Estimated by a model fitted to DFT

When Ni3Ge(111) [Pm-3m] grown on TiAl(101) [P4/mmm] is calculated with ML-r2SCAN+rVV10, the work of separation is 4.01 J/m².

When CeO2(111) [Fm-3m] grown on CaZnF4(112) [I41/a] is calculated with ML-r2SCAN+rVV10, the work of separation is 1.4 J/m².

We ran ML-r2SCAN+rVV10 on Zr5Al3C(0001) [P63/mcm] grown on CoPt(001) [P4/mmm] and found that its work of separation is 4.57 J/m².

We ran ML-r2SCAN+rVV10 on Nb3B4(101) [Immm] grown on MoTe2(001) [P21/m] and found that its work of separation is 1.59 J/m².

When Ta6S(10-1) [C2/c] grown on Mo3B2(201) [P4/mbm] is calculated with ML-r2SCAN+rVV10, the work of separation is 3.96 J/m².

We ran ML-r2SCAN+rVV10 on YB6(110) [Pm-3m] grown on ErMg(100) [Pm-3m] and found that its work of separation is 3.54 J/m².

When the Ni(001)/LaScO3(001) (orthorhombic perovskite type) interface is calculated with ML-r2SCAN+rVV10 (remark: this method failed a lab check: a work of adhesion's change between two substrates), the work of separation is 1.84 J/m².

We ran ML-r2SCAN+rVV10 on Zr2InN(10-10) [P63/mmc] grown on BaBr2(100) [Pnma] (remark: this method failed a lab check: work of separation) and found that its work of separation is 0.57 J/m².

When NiMnSb(111) [F-43m] grown on BaWO4(112) [I41/a] is calculated with ML-r2SCAN+rVV10 (remark: this method failed a lab check: work of separation), the work of separation is 1.28 J/m².

When NiSb(10-10) [P63/mmc] grown on YP(100) [Fm-3m] is calculated with ML-r2SCAN+rVV10, the work of separation is 0.79 J/m².

When NbTe2(20-1) [C2/m] grown on NbB2(0001) [P6/mmm] is calculated with ML-r2SCAN+rVV10, the work of separation is 2.16 J/m².

When Pm-3m Ti3InN(111) on Pm-3m NiAl(111) is calculated with ML-r2SCAN+rVV10, the work of separation is 3.78 J/m².

We ran ML-r2SCAN+rVV10 on CoB(210) [Pnma] grown on AlGaAs2(100) [P-4m2] [zincblende (110)] (remark: this method failed a lab check: work of separation) and found that its work of separation is 1.91 J/m².

We ran ML-r2SCAN+rVV10 on C(0001) [P63/mmc] grown on ZrTe(11-20) [P-6m2] and found that its work of separation is 0.36 J/m².

We ran ML-r2SCAN+rVV10 on Ti3Al(0001) [P63/mmc] grown on SiO2(001) [P41212] (remark: this method failed a lab check: work of separation) and found that its work of separation is 2.73 J/m².

We ran ML-r2SCAN+rVV10 on Co2MnSi(110) [Fm-3m] grown on Ta2C(0001) [P-3m1] and found that its work of separation is 4.93 J/m².

We ran ML-r2SCAN+rVV10 on Fm-3m VN(100) on C2/m TiO(20-1) and found that its work of separation is 3.59 J/m².

When the Y(0001)/C(111) (diamond structure) interface is calculated with ML-r2SCAN+rVV10 (remark: this method failed its lab check), the work of separation is 2.31 J/m².

When VTc(100) [Pm-3m] grown on PbF4(001) [I4/mmm] is calculated with ML-r2SCAN+rVV10 (remark: this method failed a lab check: work of separation), the work of separation is 6.97 J/m².

When TiH2(101) [I4/mmm] grown on MoO3(100) [Pnma] is calculated with ML-r2SCAN+rVV10 (remark: this method failed a lab check: work of separation), the work of separation is 1.72 J/m².

When R3m KBrO3(11-20) on R-3c NaNO3(10-14) is calculated with ML-r2SCAN+rVV10, the work of separation is 0.37 J/m².

We ran ML-r2SCAN+rVV10 on Ta3Al2C(110) [P4132] grown on NbSe3(001) [P21/m] and found that its work of separation is 2.31 J/m².

We ran ML-r2SCAN+rVV10 on the Rh(111)/Ti2N(110) (anti-rutile type) interface (remark: this method has passed no lab check, and failed one on pairs that react) and found that its work of separation is 4.57 J/m².

We ran ML-r2SCAN+rVV10 on P63/mmc Lu(10-11) on Fm-3m CoSi2(111) and found that its work of separation is 3.85 J/m².